Task: estimate the ML-r²SCAN with HSE06 band edges result for YIr2 deposited on Ge(111) (remark: this method failed a lab check).
Answer: n-type Schottky barrier height 0.47 eV

Q: What does ML-r²SCAN with HSE06 band edges give for Rh2Si deposited on In2AsP(001) (remark: this method failed a lab check)?
A: The n-type Schottky barrier height is 0.03 eV.

Q: What does ML-r²SCAN with HSE06 band edges give for Cr3Ga deposited on ZnO(000-1) (remark: this method failed a lab check)?
A: The n-type Schottky barrier height is -0.06 eV.

Task: estimate the ML-r²SCAN with HSE06 band edges result for YSe deposited on diamond(100) (remark: this method failed a lab check).
Answer: n-type Schottky barrier height 4.49 eV

Task: estimate the ML-r²SCAN with HSE06 band edges result for ScPd3 deposited on SiGe(100) (remark: this method failed a lab check).
Answer: n-type Schottky barrier height 0.61 eV

Task: estimate the ML-r²SCAN with HSE06 band edges result for Cu3Se2 deposited on 4H-SiC(0001) (remark: this method failed a lab check).
Answer: n-type Schottky barrier height 1.06 eV

Task: estimate the ML-r²SCAN with HSE06 band edges result for PdCoO2 deposited on BAs(001) (remark: this method failed a lab check).
Answer: n-type Schottky barrier height 1.31 eV

Q: What does ML-r²SCAN with HSE06 band edges give for TaB on GaN(0001) (remark: this method failed a lab check)?
A: The n-type Schottky barrier height is 0.95 eV.

Task: estimate the ML-r²SCAN with HSE06 band edges result for Y2C deposited on Ge(110) (remark: this method failed a lab check).
Answer: n-type Schottky barrier height 0.54 eV

Q: What does ML-r²SCAN with HSE06 band edges give for ZrOs deposited on 3C-SiC(110) (remark: this method failed a lab check)?
A: The n-type Schottky barrier height is 0.43 eV.

Task: estimate the ML-r²SCAN with HSE06 band edges result for Sc3CoC4 deposited on Ga2AsP(001) (remark: this method failed a lab check).
Answer: n-type Schottky barrier height 0.79 eV

Q: What does ML-r²SCAN with HSE06 band edges give for ScB12 on 6H-SiC(0001) (remark: this method failed a lab check)?
A: The n-type Schottky barrier height is 0.81 eV.